These calculated values have been blurred a little, so none is exact.

Density functional theory with approximate r2SCAN+rVV10 with HSE06 band edges puts the electron barrier from BiTeBr into MgPSe$_{3}$ for MgPSe3 on BiTeBr at about 1.87 eV.
In the approximate r2SCAN+rVV10 description of Im-3m Mo(100) on Fm-3m BaTe(100) (remark: this method failed a lab check: work of separation), the work of separation per unit area is about 1.38 J/m².
Modelling Cl (interstitial) at the boundary between the Si$_{0.5}$Ge$_{0.5}$ layer and the underlying Si(111) (1.95×10¹⁴ atoms/cm²) (remark: the alloy is an ordered stand-in) with approximate DFT-HSE06, one finds that the segregation energy relative to bulk silicon is about -0.28 eV.
Entry for Si interstitial migration in ordered ferroelectric Hf$_{0.5}$Zr$_{0.5}$O$_{2}$ (Pc, +4 charge state): approximate DFT-r2SCAN migration energy along [1 0 0] = 2.4 eV.
Note that the approximate r2SCAN+rVV10 with HSE06 band edges electron Schottky barrier for P63/mmc Zn(0001) on I-42m Cu2ZnSiTe4(110) (remark: this method failed a lab check: a barrier's change between two metals on one substrate) is 0.0 eV.
We report the approximate LDA (VASP, on a learned potential's structure) segregation energy normalized by the number of defects for the Rh Σ5(210) GB with B inserted into cavity 1 as -1.12 eV.
For the E$_{bind}$ (C$_\text{O}^{•••}$ + Y$_\text{Zr}$′ → (C$_\text{O}$-Y$_\text{Zr}$)$^{••}$, > 0 is attractive) of the C–Y complex (C$_\text{O}$–Y$_\text{Zr}$) in monoclinic zirconium dioxide, approximate DFT-r2SCAN yields 0.9 eV.
Approximate DFT-HSE06 predicts the bulk-to-interface segregation energy ΔE$_{seg}$ (In$_{0.5}$Ga$_{0.5}$As bulk reference) for O substituting for As at the In$_{0.5}$Al$_{0.5}$As/In$_{0.5}$Ga$_{0.5}$As(001) heterointerface (1.44×10¹⁴ atoms/cm²) to be -1.05 eV.
The predicted ε(−/2−) − E$_{v}$ for Al on Zr's site next to N on O's site in HfZrO4 (Pc, an ordered alloy), using approximate PBE0, is about 2.8 eV.
